Neural-network predictions for known or invented materials (not first-principles results)

We ran ML-r²SCAN on (Ce,Pr)Ox-inserted amorphous SiO2/HfO2 (inserted cations: 75% Ce, 25% Pr) (remark: a learned potential made the glass; this method failed a lab check; the HfO2 is largely crystalline) and found that its change in threshold voltage is -0.500 V.
When (Nb,Ta)Ox-inserted amorphous SiO2/HfO2 (inserted cations: 75% Nb, 25% Ta) is calculated with ML-r²SCAN (remark: a learned potential made the glass; this method failed a lab check; the HfO2 is largely crystalline), the change in threshold voltage is -0.232 V.
When (Ca,Sn)Ox-inserted amorphous SiO2/HfO2 (inserted cations: 50% Ca, 50% Sn) is calculated with ML-r²SCAN (remark: a learned potential made the glass; this method failed a lab check; the HfO2 is largely crystalline), the change in threshold voltage is -0.467 V.
When (Yb,Ga)Ox-inserted amorphous SiO2/HfO2 (inserted cations: 75% Yb, 25% Ga) is calculated with ML-r²SCAN (remark: a learned potential made the glass; this method failed a lab check; the HfO2 is largely crystalline), the change in threshold voltage is -0.182 V.
When (W,Ti)Ox-inserted amorphous SiO2/HfO2 (inserted cations: 50% W, 50% Ti) is calculated with ML-r²SCAN (remark: a learned potential made the glass; this method failed a lab check; the HfO2 is largely crystalline), the change in threshold voltage is -0.177 V.
We ran ML-r²SCAN on amorphous SiO2/HfO2 with an oxide layer of 50% Cs and 50% Y (remark: a learned potential made the glass; this method failed a lab check; the HfO2 is largely crystalline) and found that its change in threshold voltage is -1.211 V.
When the a-SiO2/a-HfO2 heterostructure with a ternary oxide interlayer of 50 cation% Lu and 50 cation% Ca at a cation sheet density of 3.6×10¹⁴ cm⁻² is calculated with ML-r²SCAN (remark: a learned potential made the glass; this method failed a lab check; the HfO2 is largely crystalline), the change in threshold voltage is -0.595 V.
We ran ML-r²SCAN on the a-SiO2/a-HfO2 interface with NdO_x interlayer (remark: a learned potential made the glass; this method failed a lab check; the HfO2 is largely crystalline) and found that its change in threshold voltage is -0.574 V.
When (Al,Hg)Ox-inserted amorphous SiO2/HfO2 (inserted cations: 50% Al, 50% Hg) is calculated with ML-r²SCAN (remark: a learned potential made the glass; this method failed a lab check; the HfO2 is largely crystalline), the change in threshold voltage is -0.457 V.
When (B,Gd)Ox-inserted amorphous SiO2/HfO2 (inserted cations: 75% B, 25% Gd) is calculated with ML-r²SCAN (remark: a learned potential made the glass; this method failed a lab check; the HfO2 is largely crystalline), the change in threshold voltage is -0.263 V.
When (P,Nd)Ox-inserted amorphous SiO2/HfO2 (inserted cations: 75% P, 25% Nd) is calculated with ML-r²SCAN (remark: a learned potential made the glass; this method failed a lab check; the HfO2 is largely crystalline), the change in threshold voltage is -0.495 V.
We ran ML-r²SCAN on (C,Sm)Ox-inserted amorphous SiO2/HfO2 (inserted cations: 75% C, 25% Sm) (remark: a learned potential made the glass; this method failed a lab check; the HfO2 is largely crystalline) and found that its change in threshold voltage is -0.551 V.
We ran ML-r²SCAN on (Ta,P)Ox-inserted amorphous SiO2/HfO2 (inserted cations: 75% Ta, 25% P) (remark: a learned potential made the glass; this method failed a lab check; the HfO2 is largely crystalline) and found that its change in threshold voltage is -0.307 V.
We ran ML-r²SCAN on (Ti,Zr)Ox-inserted amorphous SiO2/HfO2 (inserted cations: 75% Ti, 25% Zr) (remark: a learned potential made the glass; this method failed a lab check; the HfO2 is largely crystalline) and found that its change in threshold voltage is -0.066 V.
We ran ML-r²SCAN on (Ta,Rb)Ox-inserted amorphous SiO2/HfO2 (inserted cations: 75% Ta, 25% Rb) (remark: a learned potential made the glass; this method failed a lab check; the HfO2 is largely crystalline) and found that its change in threshold voltage is -0.809 V.
We ran ML-r²SCAN on amorphous SiO2/HfO2 with an oxide layer of 75% Y and 25% W (remark: a learned potential made the glass; this method failed a lab check; the HfO2 is largely crystalline) and found that its change in threshold voltage is -0.298 V.
When the a-SiO2/a-HfO2 heterostructure with a ternary oxide interlayer of 50 cation% Mg and 50 cation% Zr at a cation sheet density of 3.6×10¹⁴ cm⁻² is calculated with ML-r²SCAN (remark: a learned potential made the glass; this method failed a lab check; the HfO2 is largely crystalline), the change in threshold voltage is -0.186 V.
When (Pr,Lu)Ox-inserted amorphous SiO2/HfO2 (inserted cations: 75% Pr, 25% Lu) is calculated with ML-r²SCAN (remark: a learned potential made the glass; this method failed a lab check; the HfO2 is largely crystalline), the change in threshold voltage is -0.523 V.
We ran ML-r²SCAN on (Y,Zr)Ox-inserted amorphous SiO2/HfO2 (inserted cations: 50% Y, 50% Zr) (remark: a learned potential made the glass; this method failed a lab check; the HfO2 is largely crystalline) and found that its change in threshold voltage is -0.230 V.
When (Ge,Ag)Ox-inserted amorphous SiO2/HfO2 (inserted cations: 75% Ge, 25% Ag) is calculated with ML-r²SCAN (remark: a learned potential made the glass; this method failed a lab check; the HfO2 is largely crystalline), the change in threshold voltage is -0.489 V.
We ran ML-r²SCAN on amorphous SiO2/HfO2 with an oxide layer of 75% Gd and 25% Tc (remark: a learned potential made the glass; this method failed a lab check; the HfO2 is largely crystalline) and found that its change in threshold voltage is -0.374 V.
We ran ML-r²SCAN on amorphous SiO2/HfO2 with an oxide layer of 50% U and 50% Ti (remark: a learned potential made the glass; this method failed a lab check; the HfO2 is largely crystalline) and found that its change in threshold voltage is -0.217 V.
When (Mg,Te)Ox-inserted amorphous SiO2/HfO2 (inserted cations: 75% Mg, 25% Te) is calculated with ML-r²SCAN (remark: a learned potential made the glass; this method failed a lab check; the HfO2 is largely crystalline), the change in threshold voltage is -0.400 V.
We ran ML-r²SCAN on (Mg,Li)Ox-inserted amorphous SiO2/HfO2 (inserted cations: 75% Mg, 25% Li) (remark: a learned potential made the glass; this method failed a lab check; the HfO2 is largely crystalline) and found that its change in threshold voltage is -0.532 V.
When the a-SiO2/a-HfO2 heterostructure with a ternary oxide interlayer of 50 cation% V and 50 cation% Y at a cation sheet density of 3.6×10¹⁴ cm⁻² is calculated with ML-r²SCAN (remark: a learned potential made the glass; this method failed a lab check; the HfO2 is largely crystalline), the change in threshold voltage is -0.237 V.
We ran ML-r²SCAN on (Ho,Tl)Ox-inserted amorphous SiO2/HfO2 (inserted cations: 50% Ho, 50% Tl) (remark: a learned potential made the glass; this method failed a lab check; the HfO2 is largely crystalline) and found that its change in threshold voltage is -0.776 V.
When (Ba,Ge)Ox-inserted amorphous SiO2/HfO2 (inserted cations: 50% Ba, 50% Ge) is calculated with ML-r²SCAN (remark: a learned potential made the glass; this method failed a lab check; the HfO2 is largely crystalline), the change in threshold voltage is -0.804 V.
When (Al,Tm)Ox-inserted amorphous SiO2/HfO2 (inserted cations: 50% Al, 50% Tm) is calculated with ML-r²SCAN (remark: a learned potential made the glass; this method failed a lab check; the HfO2 is largely crystalline), the change in threshold voltage is -0.090 V.
We ran ML-r²SCAN on (Sn,Li)Ox-inserted amorphous SiO2/HfO2 (inserted cations: 75% Sn, 25% Li) (remark: a learned potential made the glass; this method failed a lab check; the HfO2 is largely crystalline) and found that its change in threshold voltage is -0.269 V.
When (Sc,Ce)Ox-inserted amorphous SiO2/HfO2 (inserted cations: 75% Sc, 25% Ce) is calculated with ML-r²SCAN (remark: a learned potential made the glass; this method failed a lab check; the HfO2 is largely crystalline), the change in threshold voltage is -0.304 V.
We ran ML-r²SCAN on (Pm,Sr)Ox-inserted amorphous SiO2/HfO2 (inserted cations: 75% Pm, 25% Sr) (remark: a learned potential made the glass; this method failed a lab check; the HfO2 is largely crystalline) and found that its change in threshold voltage is -0.748 V.
We ran ML-r²SCAN on (Be,Ba)Ox-inserted amorphous SiO2/HfO2 (inserted cations: 75% Be, 25% Ba) (remark: a learned potential made the glass; this method failed a lab check; the HfO2 is largely crystalline) and found that its change in threshold voltage is -0.417 V.